InAlP (In fraction 0.6875)/In0.4375Al0.5Ga0.0625P interface grown on InP(001); ML-HSE06 + SOC (remark: this method failed a lab check); hole barrier from In0.6875Al0.3125P into In0.4375Al0.5Ga0.0625P: 0.00 eV
In0.3125Ga0.6875As0.5625Sb0.4375/AlAs interface grown on GaSb(001); ML-HSE06 + SOC (remark: this method failed a lab check); hole barrier from In0.3125Ga0.6875As0.5625Sb0.4375 into AlAs: 0.60 eV
InAs0.9375Sb0.0625/In0.6875Al0.3125As on GaSb(001); ML-HSE06 + SOC (remark: this method failed a lab check); hole barrier from InAs0.9375Sb0.0625 into In0.6875Al0.3125As: 0.12 eV
In0.0625Al0.3125Ga0.625Sb/InAs0.375P0.1875Sb0.4375 interface grown on GaAs0.1875Sb0.8125(001); ML-HSE06 + SOC (remark: this method failed a lab check); hole barrier from In0.0625Al0.3125Ga0.625Sb into InAs0.375P0.1875Sb0.4375: 0.14 eV
AlGaAs (Al fraction 0.8125)/InGaP (In fraction 0.5) interface grown on GaAs(001); ML-HSE06 + SOC (remark: this method failed a lab check); hole barrier from Al0.8125Ga0.1875As into In0.5Ga0.5P: 0.02 eV
In0.1875Al0.125Ga0.6875As/Al0.1875Ga0.8125P0.875Sb0.125 interface grown on GaAs(001); ML-HSE06 + SOC (remark: this method failed a lab check); hole barrier from In0.1875Al0.125Ga0.6875As into Al0.1875Ga0.8125P0.875Sb0.125: 0.17 eV
HgMgS (Hg fraction 0.5)/In0.6875Ga0.3125As0.75Sb0.25 interface grown on InP(001); ML-HSE06 + SOC (remark: this method failed a lab check); hole barrier from Hg0.5Mg0.5S into In0.6875Ga0.3125As0.75Sb0.25: -1.60 eV
InGaAs (In fraction 0.5625)/In0.625Ga0.375As0.4375P0.5625 interface grown on In0.375Al0.625As(001); ML-HSE06 + SOC (remark: this method failed a lab check); hole barrier from In0.5625Ga0.4375As into In0.625Ga0.375As0.4375P0.5625: 0.27 eV
In0.9375Ga0.0625As/In0.3125Ga0.6875As on InP(001); ML-HSE06 + SOC (remark: this method failed a lab check); hole barrier from In0.9375Ga0.0625As into In0.3125Ga0.6875As: 0.06 eV
In0.8125Ga0.1875As/AlAs0.25Sb0.75 on GaSb(001); ML-HSE06 + SOC (remark: this method failed a lab check); hole barrier from In0.8125Ga0.1875As into AlAs0.25Sb0.75: -0.03 eV
InAlAs (In fraction 0.0625)/InAlP (In fraction 0.75) interface grown on GaAs(001); ML-HSE06 + SOC (remark: this method failed a lab check); hole barrier from In0.0625Al0.9375As into In0.75Al0.25P: 0.05 eV
In0.5625Ga0.4375As0.875P0.125/GaAsSb (Sb fraction 0.8125) interface grown on InP(001); ML-HSE06 + SOC (remark: this method failed a lab check); hole barrier from In0.5625Ga0.4375As0.875P0.125 into GaAs0.1875Sb0.8125: -0.71 eV